Estimated by a model fitted to DFT

[estimated r2SCAN+rVV10] P6/mmm BaAg5(10-10) on P63mc MgTe(10-10) (remark: this method failed a lab check: work of separation): work of separation = 1 J/m²
[estimated r2SCAN+rVV10] Nb₃S₄ (101̄0) on top of Ta₂C (101̄0): work of separation = 2.76 J/m²
[estimated r2SCAN+rVV10] P-43m Cu3TaSe4(110) on Pnma LaGaO3(001): work of separation = 0.82 J/m²
[estimated r2SCAN+rVV10] R-3m Sr2NI(10-14) on P63mc CdS(11-20): work of separation = 0.61 J/m²
[estimated r2SCAN+rVV10] CdZnTe₂ (100) [zincblende (110)] on top of ScCl₃ (0001): work of separation = 0.16 J/m²
[estimated r2SCAN+rVV10] TaGe₂ (0001) on top of YGa₂ (112̄0): work of separation = 2.84 J/m²
[estimated r2SCAN+rVV10] Au (001) on Y₂O₃ (110) (remark: this method failed a lab check: a work of adhesion's change between two substrates): work of separation = 1.05 J/m²
[estimated r2SCAN+rVV10] NbGa₃ (112) on top of Au (111): work of separation = 2.4 J/m²
[estimated r2SCAN+rVV10] AlP (110) on top of ZnGeP₂ (110): work of separation = 2.18 J/m²
[estimated r2SCAN+rVV10] V₃Ge (100) on top of BaSnO₃ (100) (remark: this method failed a lab check: work of separation): work of separation = 2.76 J/m²
[estimated r2SCAN+rVV10] Tm (101̄1) on top of HfSiS (001): work of separation = 2.06 J/m²
[estimated r2SCAN+rVV10] Pb(111) on NaTaO3(010) (orthorhombic perovskite structure) (remark: this method failed a lab check: a work of adhesion's change between two substrates): work of separation = 0.45 J/m²
[estimated r2SCAN+rVV10] Li₂S (110) on top of ZnGa₂O₄ (110): work of separation = 1.28 J/m²
[estimated r2SCAN+rVV10] Fm-3m RbCl(100) on I4/mmm PbF4(001): work of separation = 0.32 J/m²
[estimated r2SCAN+rVV10] BaI₂ (001) on top of SrAu₂O₄ (110): work of separation = 1.02 J/m²
[estimated r2SCAN+rVV10] Ag₂SiS₃ (001) on top of Na₄OI₂ (001): work of separation = 0.41 J/m²
[estimated r2SCAN+rVV10] Pm-3m HfRu(110) on C2/m Nb6C5(021): work of separation = 3.95 J/m²
[estimated r2SCAN+rVV10] PrAlO₃ (011̄2) on top of Ba₃GeO (010): work of separation = 1.88 J/m²
[estimated r2SCAN+rVV10] Ta (110) on PtSi (210) (remark: this method has passed no lab check, and failed one on pairs that react): work of separation = 3.78 J/m²
[estimated r2SCAN+rVV10] FeNi₃ (100) on top of K₂SnCl₆ (100) (remark: this method failed a lab check: work of separation): work of separation = 0.45 J/m²
[estimated r2SCAN+rVV10] Pm-3m YPt3(110) on I41md TaAs(103): work of separation = 3.23 J/m²
[estimated r2SCAN+rVV10] P-421m BaSe3(101) on F-43m GaSb(111)B: work of separation = 0.83 J/m²
[estimated r2SCAN+rVV10] TaAs (103) on top of Cr₃C (011): work of separation = 3.6 J/m²
[estimated r2SCAN+rVV10] Cu (111) on top of LaAsTe (001) (remark: this method failed a lab check: work of separation): work of separation = 1.55 J/m²